Learned estimates of DFT results for materials that may not exist (not calculations).

We ran ML-DFT-r2SCAN on C_O in iron indium iridium oxide Fe2InIrO6 in P-3m1 (remark: further charges may be stable) and found that its (0/-) level relative to the valence band maximum is 0.83 eV.